Surrogate-model predictions

orthorhombic BaCO3(001) with a rhombohedral Ti8C5(0001) overlayer by ML-predicted r2SCAN+rVV10 (remark: this method failed a lab check: work of separation) -> separation work 1.2 J/m^2
cubic AlAs(111)A with a cubic ZnSe(111)A overlayer by ML-predicted r2SCAN+rVV10 -> separation work 1.1 J/m^2
tetragonal In(001) with a cubic HfMo2(100) overlayer by ML-predicted r2SCAN+rVV10 -> separation work 3.1 J/m^2
rhombohedral Ti8C5(01-15) with a cubic Rh(111) overlayer by ML-predicted r2SCAN+rVV10 -> separation work 4.6 J/m^2